# Approximate values from a learned model for real and hypothetical materials (not first-principles results)

ML-r2SCAN meta-GGA run on Ru2IrO5 [Pmn21, no. 31] finished: shear modulus = 110 GPa